# Machine-learning estimates for real and hypothetical materials (not simulated directly)

Ga2RhGd (P3m1, No. 156) was studied in ML-DFT (r2SCAN), where its bulk modulus K equals 103 GPa.
PtBaS2 (Cmcm, No. 63) was studied in ML-DFT (r2SCAN), where its bulk modulus K equals 48.9 GPa.